| compound | symmetry | case | functional | remark | (0/+) defect level above the top of the valence band [eV] |
|---|---|---|---|---|---|
| Ga3AlO6 | P-1 | F on O's site | ML-r2SCAN with HSE06 band edges | further charges may be stable | 4.60 |